Estimated by a model fitted to DFT

At the ML-HSE06 level, the C_i defect immediately neighbouring the H_i defect in zinc-blende InP (space group F-43m) shows a defect-pair binding energy for C_i(-1) + H_i(+1) → C_i–H_i(0) of 1.77 eV.

At the ML-predicted HSE06 level, the B_Hf-W_Hf complex in monoclinic HfO2 (space group P21/c) shows a pair binding energy at total charge -2 of 0.18 eV.

At the ML-predicted HSE06 level, the first-neighbour pair formed by an extra Li atom between lattice sites and Li at an interstitial site in β-Ga2O3 shows a binding energy (positive if they attract) (Fermi level at mid-gap) of -0.19 eV.

According to ML-predicted HSE06, substitutional Na on the Si site as a nearest neighbour of a single Zr atom replacing Si in β-Si3N4 has a binding energy (attraction positive) for Na_Si(0) + Zr_Si(0) → Na_Si–Zr_Si(0) of 0.53 eV.

According to surrogate HSE06, the nearest-neighbour configuration of a single Be vacancy and As at a site normally held by Be in wurtzite BeO has a binding energy of the complex formed via As_Be(+3) + v_Be(-1) → As_Be–v_Be(+2) of 2.2 eV.

According to estimated HSE06, W on the Zr sublattice next to an interstitial Mn atom in m-ZrO2 has a defect-pair binding energy for W_Zr(+2) + Mn_i(+3) → W_Zr–Mn_i(+5) of -0.8 eV.

At the surrogate HSE06 level, the Se_N-N_i pair in wurtzite GaN shows a binding energy for Se_N(+1) + N_i(0) → Se_N–N_i(+1) of -0.74 eV.

According to ML-estimated HSE06, tellurium replacing an arsenic atom next to titanium replacing an indium atom in In0.5Ga0.5As, with In and Ga in alternate (001) planes (the real alloy is mostly random) has a binding energy (positive if they attract) (Te_As(+1) + Ti_In(+1) → Te_As–Ti_In(+2)) of -0.37 eV.

According to ML-predicted HSE06, the first-neighbour pair formed by a single Ni atom replacing In and substitutional S on the O site in bixbyite In2O3 has a complex binding energy, Ni_In(-1) + S_O(+2) → Ni_In–S_O(+1) of 1.93 eV.

At the estimated HSE06 level, P on Si's site next to Y on Si's site in α-quartz SiO2 shows a binding energy of the neutral pair of 6.09 eV.

At the ML-HSE06 level, a nearest-neighbor pair of Ca substituting for Sn and Be substituting for Sn in rutile SnO2 shows a binding energy of the neutral pair of 1.95 eV.

According to ML-estimated HSE06, Ga substituting for Zn paired with an extra K atom between lattice sites at nearest-neighbour distance in crystalline InGaZnO4, with Ga and Zn ordered in rows has an energy released by the reaction Ga_Zn(+1) + K_i(+1) → Ga_Zn–K_i(+2) of -0.5 eV.

According to ML-estimated HSE06, the Cu_i-Cu_i complex in zinc-blende ZnS (space group F-43m) has a complex binding energy with E_F at the conduction band's bottom of 0.32 eV.

At the ML-estimated HSE06 level, the Sr_Ga-H_i pair in zinc-blende GaAs shows an equilibrium binding energy at mid-gap of 0.89 eV.

At the ML-estimated HSE06 level, the Cd_Al-Ti_Al complex in θ-Al2O3 (space group C2/m) shows a binding energy with pair and constituents neutral of 3.41 eV.

At the ML-estimated HSE06 level, the first-neighbour pair formed by a single Mg atom replacing Al and K substituting for Al in zinc-blende AlAs shows a binding energy (positive if they attract) (K_Al(+2) + Mg_Al(-1) → K_Al–Mg_Al(+1)) of 0.59 eV.

At the ML-HSE06 level, Li substituting for Cu paired with a Sr_Cu substitution in cuprite Cu2O shows a binding energy, neutral complex from neutral partners of 0.3 eV.

According to surrogate HSE06, a single Cu interstitial next to Si substituting for Mo in bulk 2H-MoS2 has a pair binding energy for a Fermi level at the valence band's top of 0.57 eV.

According to ML-HSE06, an extra, interstitial manganese atom beside a hydrogen atom at an interstitial site in 4H-SiC has a binding energy of the complex formed via H_i(-1) + Mn_i(0) → H_i–Mn_i(-1) of 0.74 eV.

At the ML-predicted HSE06 level, a P_O substitution paired with Ta substituting for Hf in hafnon, HfSiO4 shows a complex binding energy with E_F at the conduction band's bottom of -0.46 eV.

According to ML-HSE06, Y occupying one Al site paired with one K atom in an interstitial position at nearest-neighbour distance in w-AlN has a fixed-charge binding energy (q = +1) of 0.17 eV.

According to surrogate HSE06, N at an interstitial site and the N_O substitutional defect on neighbouring sites in wurtzite ZnO has a Fermi-level-dependent binding energy at the conduction band's bottom of -0.34 eV.

According to ML-estimated HSE06, La at a site normally held by Ti with an extra Fe atom between lattice sites as its nearest neighbour in antiferrodistortive SrTiO3 has a binding energy (positive if they attract) (La_Ti(-1) + Fe_i(+3) → La_Ti–Fe_i(+2)) of 0.26 eV.

According to ML-predicted HSE06, Al occupying one Si site adjacent to the N interstitial in zinc-blende SiGe (an ordered alloy) has a binding energy (positive if they attract) (between neutral defects) of 0.9 eV.

At the estimated HSE06 level, Nb on the Zn sublattice adjacent to Cl on the Se sublattice in zinc-blende ZnSe shows a binding energy (positive if they attract) (Cl_Se(+1) + Nb_Zn(+1) → Cl_Se–Nb_Zn(+2)) of -0.25 eV.

At the ML-HSE06 level, the Sr_W-Ta_W pair in tungstenite (WS2) (space group P63/mmc) shows a complex binding energy, Sr_W(0) + Ta_W(-1) → Sr_W–Ta_W(-1) of 0.3 eV.

According to ML-estimated HSE06, a Sb vacancy next to a Fe interstitial in zinc-blende GaSb has a neutral complex dissociation energy of 1.2 eV.

According to ML-predicted hybrid DFT (HSE06), H at an interstitial site adjacent to vanadium at an interstitial site in rock-salt MgO has a complex binding energy (isolated defects minus complex) for Hᵢ• + vanadiumᵢ•• → (Hᵢ–vanadiumᵢ)••• of -0.61 eV.

According to ML-predicted HSE06, Ge occupying one Zr site immediately neighbouring the Ga-on-Zr substitution in zircon, ZrSiO4 has a defect-pair binding energy for Ga_Zr(0) + Ge_Zr(+1) → Ga_Zr–Ge_Zr(+1) of 0.31 eV.

At the ML-predicted HSE06 level, a vacancy on the Te site beside substitutional Nb on the Zn sublattice in zinc-blende ZnTe shows a binding energy (positive if they attract) (between neutral defects) of 0.6 eV.

At the ML-predicted HSE06 level, Si in place of one C atom beside a B_C substitution in diamond shows a neutral complex dissociation energy of 0.29 eV.

At the ML-HSE06 level, a complex of tungsten on the boron site and an extra, interstitial chromium atom in cubic BAs shows an energy lowering upon pairing, W_B(+1) + Cr_i(+1) → W_B–Cr_i(+2) of 0.27 eV.